# Neural-network predictions for real and hypothetical materials (not simulated directly)

amorphous aluminum silicon boron oxynitride (Al<sub>0.59</sub>Si<sub>0.27</sub>B<sub>0.14</sub>O<sub>1.515</sub>N<sub>0.08</sub>)
functional: ML-DFT (r2SCAN)
remark: a learned potential made the glass
static dielectric constant ε<sub>0</sub>: 6.5